Every entry in this file is a machine-learned estimate of what the listed functional would return, not a calculated or measured result. Some random noise has been added.

The estimated r2SCAN number for the minimum segregation energy (interface minus semiconductor interior, at the most favourable site) of substitutional selenium sitting between the V5Si3 (relaxed from COD 1539602) film and the Ge(001) surface (remark: an idealized interface) is -3.7 eV.
When a Te–S defect pair (Te_Ge–S_i) in germanium is treated with estimated HSE06, the pairing energy (neutral defects, isolated defects minus complex) is 0.7 eV.
The estimated HSE06 number for the binding energy E_b (energy released on pairing) for neutral defects of a pair made of lithium in an interstitial position and scandium in an interstitial position in InGaZnO4 (P2/m, no. 10, alloy in an ordered configuration) is 0.2 eV.
For a system consisting of an overlayer of Co(0001) on ZrO2(101) (tetragonal zirconia structure) with 2.2 atoms of aluminum per square nanometre at the buried interface (remark: this method failed a lab check: a work of adhesion's change between two substrates), the estimated r²SCAN+rVV10 relaxed work of separation (cost per unit area of detaching the film, with the impurity on the more favourable face) is 0.93 J/m².
Estimated r2SCAN puts the dopant segregation energy (best interface site relative to the semiconductor interior, negative if the interface is preferred) for carbon on a host lattice site where Pt meets Ge(110) (remark: an idealized interface) at -1.13 eV.
The estimated r2SCAN number for the bulk-to-interface segregation energy of the Ag_i defect at the plane of contact between La4Rh3 and Si(111) (remark: an idealized interface) is -2.57 eV.
Modelling the Al3Sc(111)/TiSi(001) (FeB structure) boundary decorated with an amount of chlorine equivalent to 0.65 ML (remark: this method has passed no lab check, and failed one on pairs that react) with estimated r²SCAN+rVV10, one finds that the relaxed work of separation (impurity left on the energetically preferred surface) is about 1.15 J/m².
If estimated HSE06 is used for the vacancy-Ge pair (V_O–Ge_Al) in alpha-Al2O3 (R-3c), the resulting binding energy Eb (positive if bound) for neutral defects is about 2.42 eV.
Method: estimated HSE06; property: binding energy (positive if they attract) (between neutral defects); structure: Sr on In's site next to interstitial W in CuAu-I ordered InGaAs2 (P-4m2, an ordered alloy); value: 1.6 eV.
The estimated r²SCAN+rVV10 value of the interfacial work of separation (both surfaces relaxed, impurity retained by the one that binds it more strongly) for the Nb(110)/BaF2(110) (fluorite structure) boundary decorated with 9.7 boron atoms per square nanometre (remark: this method failed a lab check: a work of adhesion's change between two substrates) is 0.69 J/m².
Checked the estimated r2SCAN interfacial segregation energy for tin substituting for Si in the interfacial region of NiZn/Si(001) (remark: an idealized interface) and got about -0.6 eV.
For the neutral-interstitial binding energy for a complex of one vacancy and one Be on adjoining lattice sites in diamond-cubic Ge (Fd-3m) after capturing tungsten at an interstitial site, the estimated HSE06 value is 3.09 eV.
Next is a complex of a single chlorine adatom and an added chromium atom on top of the layer at nearest-neighbour separation in ML WS2, where estimated HSE06 puts the association energy (energy released on pairing, with all species neutral) at 4.4 eV.
What does estimated r²SCAN+rVV10 give for the relaxed work of adhesion of Al3Sc(111) bonded to TiSi2(111) (C49 structure) with 2.9 atoms/nm² of nitrogen in between (remark: this method has passed no lab check, and failed one on pairs that react)? about 2.06 J/m².
The estimated r2SCAN prediction for the segregation energy (dopant energy at the best interface site minus that inside the semiconductor) of an interface between Ir (fcc) and Si(110) containing a single selenium atom replacing Si (remark: an idealized interface) is about -2.7 eV.
Within estimated HSE06, the pair binding energy (energy cost of separating the pair) for neutral defects for the vacancy-P pair (V_N–P_N) in alpha-GaN comes to 1.1 eV.
